Estimated by a model fitted to DFT

Compound; Method; Remark; Work of separation [J/m²]
film of Pm-3m TiRe(100) on Cmcm VB(010); estimated r2SCAN+rVV10; -; 9.2
film of P6/mmm YSi2(10-10) on Pm-3m BaSnO3(100); estimated r2SCAN+rVV10; this method failed a lab check: work of separation; 1.52
film of Cmce Ba5Sb4(100) on C2/m CuNbO3(110); estimated r2SCAN+rVV10; -; 1.39
film of P63mc CdS(0001)A on Fm-3m Rb2O(111); estimated r2SCAN+rVV10; -; 0.47
film of Pm-3m ScPt3(100) on Pm-3m ZrIr3(111); estimated r2SCAN+rVV10; -; 4.2
film of Pbcm TlF(100) on P21/m HfSe3(001); estimated r2SCAN+rVV10; -; 0.28
film of R-3m Bi(0001) on I-42d CuInTe2(110); estimated r2SCAN+rVV10; this method failed a lab check: work of separation; 0.28
film of P4/mmm CoPt(101) on I4/mcm Hf2Si(211); estimated r2SCAN+rVV10; -; 4.27
film of P63/mmc Nb2GaC(0001) on P4/nmm Bi2OS2(001); estimated r2SCAN+rVV10; this method failed a lab check: work of separation; 3.23
film of Fd-3m HfW2(100) on I-42m Cu2CdSnS4(001); estimated r2SCAN+rVV10; this method failed a lab check: work of separation; 3.79
film of Fm-3m TaC(100) on Pm-3m NbIr3(100); estimated r2SCAN+rVV10; -; 3.67
film of P-3m1 Sc2C(0001) on P-6m2 MoC(10-10); estimated r2SCAN+rVV10; -; 4.74